compound & symmetry & system & method & surface energy [J/m2] \\
\hline
MgCuNb & Cmcm & (001) surface & ML-r2SCAN & 1.32 \\